# Values estimated by a neural network for real and hypothetical materials (not calculations)

ML-r2SCAN gives monoclinic Ag₂MgSiTeS₃ (C2/m) an isotopically pure average lattice thermal conductivity at 300 K (r2SCAN, BTE) of 0.67 W m-1 K-1.

ML-r2SCAN+rVV10 predicts that monoclinic Ca₂Ga₂Sn₂S₅ (C2) has an isotopically pure average lattice thermal conductivity at 300 K (r2SCAN, BTE) of 1.61 W m-1 K-1.

ML-r2SCAN gives CaSb2O6 (P-31m) an isotopically pure average lattice thermal conductivity at 300 K (r2SCAN, BTE) of 13.2 W m-1 K-1.

ML-r2SCAN+U predicts that trigonal LiZnCr(PO₄)₂ (P3) (at T = 300 K) has a κ_lat without phonon-isotope scattering of 4.1 W m-1 K-1.

ML-r2SCAN predicts that tetragonal copper monoselenide (P4₂/m) (at T = 300 K) has a κ_lat without phonon-isotope scattering of 3.8 W m-1 K-1.

ML-r2SCAN+rVV10 gives trigonal NaAlP₂S₆ (P3̄1c) (at T = 300 K) a κ_lat without phonon-isotope scattering of 3.7 W m-1 K-1.

ML-r2SCAN gives tetragonal Li₂Cu₂TiS₄ (I4̄2m) (at T = 300 K) a κ_lat without phonon-isotope scattering of 4.5 W m-1 K-1.

ML-r2SCAN+rVV10 predicts that Mg3PBr3 (P-3m1) (at 300 K) has a κ_lat without phonon-isotope scattering of 2.35 W m-1 K-1.

ML-r2SCAN gives orthorhombic Ra₂Cu₂O₅ (Pna2₁) (at T = 300 K) a κ_lat without phonon-isotope scattering of 2.36 W m-1 K-1.

ML-r2SCAN+rVV10 gives triclinic CaMn₃Cu₃MoCl₁₂ (P1̄) an isotopically pure average lattice thermal conductivity at 300 K (r2SCAN, BTE) of 0.80 W m-1 K-1.

ML-r2SCAN predicts that tetragonal RbAgO (I4/mmm) (at T = 300 K) has a κ_lat without phonon-isotope scattering of 1.88 W m-1 K-1.

ML-r2SCAN predicts that monoclinic SnBO₄ (P2₁/c) (at T = 300 K) has a κ_lat without phonon-isotope scattering of 11.0 W m-1 K-1.

ML-r2SCAN predicts that SrCaLa8Cu12S20 (I-4m2) (at 300 K) has a κ_lat without phonon-isotope scattering of 0.82 W m-1 K-1.

ML-r2SCAN gives MgLu2O4 (Cmcm) an isotopically pure average lattice thermal conductivity at 300 K (r2SCAN, BTE) of 4.7 W m-1 K-1.

ML-r2SCAN+U gives SrMnGaF7 (C2/c) (at 300 K) a κ_lat without phonon-isotope scattering of 1.27 W m-1 K-1.

ML-r2SCAN+rVV10 gives ScTlBi2Se2S4 (P21/m) (at 300 K) a κ_lat without phonon-isotope scattering of 0.95 W m-1 K-1.